Rough figures, taken from calculations and perturbed at random.

For the Si–N complex (SiSc–NO) in cubic Sc2O3 (Ia-3), the ΔE relative to the closest pair (lowest found, q = 0, d = 4.17 Å) expected from approximate r²SCAN is about 0.4 eV.
Approximate r²SCAN predicts the ΔE relative to the closest pair (lowest found, q = 0, d = 3.92 Å) for the vacancy–Mg complex (VO–MgHf) in monoclinic HfO2 to be 0.83 eV.
With approximate r²SCAN, the ΔE relative to the closest pair (lowest found, q = 0, d = 4.03 Å) for the Zn–F complex (ZnIn–FO) in c-In2O3 is about 0.2 eV.
Going by approximate r²SCAN, the ΔE relative to the closest pair (lowest found, q = -2, d = 4.22 Å) for the Y–N complex (YHf–NO) in polar orthorhombic HfO2 (Pca21) should be about -0.32 eV.
The approximate r²SCAN ΔE relative to the closest pair (lowest found, q = -1, d = 5.06 Å) for Mo on W's site next to N on S's site in 2H-WS2 (P63/mmc) is 0.03 eV.
In approximate r²SCAN, the ΔE relative to the closest pair (lowest found, q = +2, d = 4.87 Å) associated with the F–F complex (FO–FO) in cubic Y2O3 (Ia-3) is about 0.02 eV.
